{"compound": "La2TiIr4Ga3", "space_group": "P-4m2", "method": "ML-r²SCAN", "lowest plasmon [eV]": 14.0}